Estimates from a network trained on simulations for known or invented materials (not simulated directly):

When melt-quenched amorphous Si20.9Al9.3Ba7.1O62.8 is calculated with ML-r²SCAN+rVV10 (remark: a learned potential made the glass), the Young's modulus E is 64 GPa. When melt-quenched amorphous Hf15.6Zr13.8La7.8O47.1N15.7 is calculated with ML-r²SCAN+rVV10 (remark: a learned potential made the glass), the Young's modulus E is 129 GPa. We ran ML-r²SCAN+rVV10 on melt-quenched amorphous silver-germanium-antimony-selenium (37 at.% Ag, 9 at.% Ge, 27 at.% Sb and 27 at.% Se) (remark: a learned potential made the glass) and found that its Young's modulus E is 38 GPa. We ran ML-r²SCAN on amorphous cobalt-tantalum-phosphorus (76 at.% Co, 15 at.% Ta and 9 at.% P) (remark: a learned potential made the glass; the modulus is about 15% above a fully relaxed glass's) and found that its Young's modulus E is 170 GPa. We ran ML-r²SCAN+rVV10 on amorphous Ga57Ag9Te16Se18 (remark: a learned potential made the glass) and found that its Young's modulus E is 52 GPa. We ran ML-r²SCAN on amorphous calcium-lanthanum-magnesium (65 at.% Ca, 21 at.% La and 14 at.% Mg) (remark: a learned potential made the glass; the modulus is about 15% above a fully relaxed glass's) and found that its Young's modulus E is 20 GPa. When melt-quenched amorphous Si28.5Al12.2O27.3N32 is calculated with ML-r²SCAN+rVV10 (remark: a learned potential made the glass), the Young's modulus E is 181 GPa. When melt-quenched amorphous tin-tellurium (8 at.% Sn and 92 at.% Te) is calculated with ML-r²SCAN+rVV10 (remark: a learned potential made the glass), the Young's modulus E is 21 GPa. We ran ML-r²SCAN+rVV10 on melt-quenched amorphous Ta23.3Bi7.4O69.3 (remark: a learned potential made the glass) and found that its Young's modulus E is 80 GPa. We ran ML-r²SCAN+rVV10 on melt-quenched amorphous Si27.1Mg12.2O49.2N11.5 (remark: a learned potential made the glass) and found that its Young's modulus E is 109 GPa. When amorphous Ge56Se29Te15 is calculated with ML-r²SCAN+rVV10 (remark: a learned potential made the glass), the Young's modulus E is 36 GPa. We ran ML-r²SCAN+rVV10 on amorphous Si59Y30Al11 oxide (remark: a learned potential made the glass) and found that its Young's modulus E is 85 GPa. When melt-quenched amorphous Ta23.01Zr5.6Si0.88O70.5 is calculated with ML-r²SCAN+rVV10 (remark: a learned potential made the glass), the Young's modulus E is 96 GPa. We ran ML-r²SCAN+rVV10 on melt-quenched amorphous Te23.6La9.5Al2.1O64.7 (remark: a learned potential made the glass) and found that its Young's modulus E is 47 GPa. When melt-quenched amorphous Nb22Ti7.7O70.3 is calculated with ML-r²SCAN+rVV10 (remark: a learned potential made the glass), the Young's modulus E is 77 GPa. We ran ML-r²SCAN+rVV10 on amorphous Sb21Sn17Se47S15 (remark: a learned potential made the glass) and found that its Young's modulus E is 22 GPa. When melt-quenched amorphous Al29.5Lu12.7O46.8N11 is calculated with ML-r²SCAN+rVV10 (remark: a learned potential made the glass), the Young's modulus E is 145 GPa. We ran ML-r²SCAN+rVV10 on melt-quenched amorphous Al21.4Ti7.7Hf7.7O63.1 (remark: a learned potential made the glass) and found that its Young's modulus E is 151 GPa. We ran ML-r²SCAN+rVV10 on melt-quenched amorphous Sn17.7Si9Mg7.6Al1.8O63.8 (remark: a learned potential made the glass) and found that its Young's modulus E is 110 GPa. When melt-quenched amorphous hydrogen (3.254 g/cc) is calculated with ML-r²SCAN+rVV10 (remark: a learned potential made the glass), the Young's modulus E is 329 GPa. We ran ML-r²SCAN+rVV10 on melt-quenched amorphous tungsten-selenium-sulfur (19 at.% W, 33 at.% Se and 48 at.% S) (remark: a learned potential made the glass) and found that its Young's modulus E is 22 GPa. We ran ML-r²SCAN+rVV10 on amorphous C47Si49N4 at 2.471 g/cm³ (remark: a learned potential made the glass) and found that its Young's modulus E is 214 GPa. We ran ML-r²SCAN+rVV10 on melt-quenched amorphous W12.8Nb7.8Ti7.2O72.2 (remark: a learned potential made the glass) and found that its Young's modulus E is 50 GPa. We ran ML-r²SCAN+rVV10 on glassy (SiO$_{2}$)$_{0.675}$(In$_{2}$O$_{3}$)$_{0.238}$(Al$_{2}$O$_{3}$)$_{0.086}$ (remark: a learned potential made the glass) and found that its Young's modulus E is 84 GPa. We ran ML-r²SCAN+rVV10 on melt-quenched amorphous Si23.4Ge4.5La3.8B2.8O65.6 (remark: a learned potential made the glass) and found that its Young's modulus E is 58 GPa. We ran ML-r²SCAN+rVV10 on melt-quenched amorphous Al40.9Mg5.6O26.8N26.8 (remark: a learned potential made the glass) and found that its Young's modulus E is 190 GPa. We ran ML-r²SCAN+rVV10 on melt-quenched amorphous Bi29.6In6.6Ta2.7O61.1 (remark: a learned potential made the glass) and found that its Young's modulus E is 50 GPa. We ran ML-r²SCAN+rVV10 on melt-quenched amorphous Sn24.8Ga4.3Al4.3Ca2.1O64.5 (remark: a learned potential made the glass) and found that its Young's modulus E is 129 GPa. We ran ML-r²SCAN+rVV10 on melt-quenched amorphous germanium-tellurium-sulfur (25 at.% Ge, 43 at.% Te and 32 at.% S) (remark: a learned potential made the glass) and found that its Young's modulus E is 19 GPa. When melt-quenched amorphous zirconium-nitrogen (69 at.% Zr and 31 at.% N, 2.327 g/cc) is calculated with ML-r²SCAN+rVV10 (remark: a learned potential made the glass), the Young's modulus E is 145 GPa. When amorphous Ga51Ge16As4Te29 is calculated with ML-r²SCAN+rVV10 (remark: a learned potential made the glass), the Young's modulus E is 56 GPa. We ran ML-r²SCAN+rVV10 on melt-quenched amorphous In24.7Si9.9Ga3.4O62 (remark: a learned potential made the glass) and found that its Young's modulus E is 96 GPa.